Estimates for ideal, clean interfaces

rhombohedral Sr₂NI (10-14)/cubic TiNiSn (110) | estimated r²SCAN+rVV10 | work of interfacial separation 1.35 J m-2
MoSi2-type TaNi₂ (001)/fcc Pd (111) | estimated r²SCAN+rVV10 | work of interfacial separation 4.41 J m-2
cubic Fe (100)/Pu2C3-type Y₂C₃ (100) | estimated r²SCAN+rVV10 | work of interfacial separation 2.54 J m-2
orthorhombic Pd₃Te₂ (010)/cubic SiGe (110) | estimated r²SCAN+rVV10 (remark: this method failed a lab check: work of separation) | work of interfacial separation 1.76 J m-2